Machine-learning estimates, not calculations

Formula	Method	Remark	Result
Fm-3m Th(100) on Pnma Co2Si(001)	estimated r²SCAN+rVV10	-	interface separation energy 3.9 J m-2
film of cubic TiC(100) on cubic SrO(100)	estimated r²SCAN+rVV10	this method failed a lab check: work of separation	interface separation energy 0.6 J m-2
film of tetragonal CoSn₂(101) on tetragonal CuInSe₂(101)	estimated r²SCAN+rVV10	this method failed a lab check: work of separation	interface separation energy 0.8 J m-2
film of cubic TiN(100) on stannite Cu₂CdSnTe₄(101)	estimated r²SCAN+rVV10	this method failed a lab check: work of separation	interface separation energy 1 J m-2
film of rhombohedral Ni₃S₂(10-11) on rock-salt GdSb(100)	estimated r²SCAN+rVV10	-	interface separation energy 1.6 J m-2
film of hexagonal ZrB₂(10-11) on cubic CdSe(110)	estimated r²SCAN+rVV10	this method failed a lab check: work of separation	interface separation energy 1.5 J m-2
film of B2 HoMg(110) on trigonal HfS₂(0001)	estimated r²SCAN+rVV10	this method failed a lab check: work of separation	interface separation energy 1.6 J m-2
film of delafossite PtCoO₂(0001) on orthorhombic SrZnO₂(001)	estimated r²SCAN+rVV10	this method failed a lab check: work of separation	interface separation energy 2.7 J m-2
I4/mcm Zr2Ni(110) on Fm-3m K2Pt(111)	estimated r²SCAN+rVV10	this method failed a lab check: work of separation	interface separation energy 2 J m-2
Ru(0001)–C49-structured TiSi₂(010) interface	estimated r²SCAN+rVV10	this method has passed no lab check, and failed one on pairs that react	work of interfacial separation per unit area 4.8 J m-2
film of orthorhombic CuTe(001) on WC-type ZrTe(10-11)	estimated r²SCAN+rVV10	-	interface separation energy 1.3 J m-2
Pm-3m MgPd(100) on I-42m V3S(110)	estimated r²SCAN+rVV10	-	interface separation energy 3.3 J m-2
Rh(001)–B-terminated MgB₂(10−14) interface	estimated r²SCAN+rVV10	this method has passed no lab check, and failed one on pairs that react	work of interfacial separation per unit area 4.4 J m-2
film of cubic Xe(100) on cubic C(111)	estimated r²SCAN+rVV10	-	interface separation energy 0.4 J m-2
film of orthorhombic Cu₃Ge(001) on hexagonal Ti₅Si₃(10-10)	estimated r²SCAN+rVV10	-	interface separation energy 3.6 J m-2
film of cubic Ir(111) on tetragonal Ag₂BaGeS₄(001)	estimated r²SCAN+rVV10	this method failed a lab check: work of separation	interface separation energy 1.6 J m-2